About these data: all values are estimated by a machine-learned model of the named method and are neither calculated nor measured. Some random noise has been added.

With exchange and correlation described by ML-HSE06 hybrid DFT, the pair binding energy for neutral defects (> 0 is attractive) for a complex of Pd in an interstitial position and a Ga-on-Ge substitution (Pd_i–Ga_Ge) in zinc-blende SiGe (alloy in an ordered configuration) is 0.9 eV.
In ML-HSE06 hybrid DFT, the cumulative binding energy associated with a vacancy whose nearest neighbours include two C and one As in diamond-cubic Ge (Fd-3m) (remark: all defects neutral) is 1.9 eV.
ML-HSE06 hybrid DFT | a pair made of a substitutional chromium dopant and a substitutional niobium dopant (CrSi–NbSi) in diamond cubic Si | E_bind for neutral pair from neutral constituents (energy cost of separating the pair) | about 2.7 eV
Density functional theory with ML-HSE06 hybrid DFT puts the trap binding energy (last interstitial only, all species neutral, positive if trapped) for a vacancy with three Ga on neighbouring lattice sites in diamond cubic Si (Fd-3m) after capturing a single H interstitial at about 2.2 eV.
The ML-HSE06 hybrid DFT value of the binding energy E_b for neutral pair from neutral constituents (positive if bound) for Pt on Ge's site next to Sb on Ge's site in diamond-cubic Ge (Fd-3m) is 0.9 eV.
The binding energy of the complex (energy cost of separating the pair) for neutral pair from neutral constituents for a Be(Ge)-Pt(i) pair in zincblende Si0.5Ge0.5 (an ordered alloy), according to ML-HSE06 hybrid DFT, is 2.1 eV.
Here the overall binding energy for a vacancy with three S and one Ga on neighbouring lattice sites in α-germanium (remark: all defects neutral) is given by ML-HSE06 hybrid DFT as 6.83 eV.
Result for an interstitial Zr atom adjacent to substitutional vanadium on the Si site in zinc-blende Si0.5Ge0.5 (ordered mixed crystal), ML-HSE06 hybrid DFT level, binding energy (positive if they attract) (between neutral defects): 1.75 eV.
The ML-HSE06 hybrid DFT number for the E$_{bind}$ for neutral defects (energy cost of separating the pair) of the Mo-Mo pair (Mo$_{\mathrm{Ge}}$–Mo$_{\mathrm{i}}$) in Ge (germanium) is 1.8 eV.
ML-HSE06 hybrid DFT E_bind (> 0 is attractive) for neutral pair from neutral constituents for an O–Mn defect pair (O_i–Mn_i) in α-Ge: 0.9 eV.
Using ML-HSE06 hybrid DFT, we find that the interstitial trapping energy (energy before capture minus energy after, neutral charge states throughout) for the dopant-decorated vacancy GaV in diamond cubic Si (Fd-3m) after capturing an extra Au atom between lattice sites is 5.6 eV.
System: an interstitial Mn atom attached to the Ga4V cluster in diamond cubic Si (Fd-3m) (remark: all defects neutral); functional: ML-HSE06 hybrid DFT; binding energy of the added interstitial: 1.62 eV.
The ML-HSE06 hybrid DFT data give the interstitial trapping energy (energy before capture minus energy after, neutral charge states throughout) for the Li_i defect added to a vacancy whose nearest neighbours include one Te in diamond-cubic Ge (Fd-3m) as about 1.46 eV.
We consider Mg on Ge's site next to Re on Ge's site in diamond-cubic Ge (Fd-3m), for which the ML-HSE06 hybrid DFT binding energy E_b for neutral pair from neutral constituents (positive = bound) is 1.5 eV.
We report the ML-HSE06 hybrid DFT binding energy (positive if they attract) (between neutral defects) for B at a substitutional site complexed with F at a substitutional site (BGe–FGe) in α-germanium as 0.5 eV.
ML-HSE06 hybrid DFT interstitial detachment energy (cost of moving the added interstitial far from the cluster, all species neutral) for one Cl atom in an interstitial position bound to a complex of one vacancy and three Bi on adjoining lattice sites in Si-I: 1.70 eV.
